Q: What does ML-r²SCAN give for Au2Ni6Zn7NbZr8 (space group P-3m1, no. 164)?
A: The vl is 4.90 km s⁻¹.